| Compound | Symmetry | Theory | Result |
|---|---|---|---|
| GaS2H | Immm | ML-r²SCAN+rVV10 | shear modulus G 20.2 GPa |
| pyrite-type GeO2(211) slab | - | ML-r2SCAN | specific surface energy 0.98 J m-2 |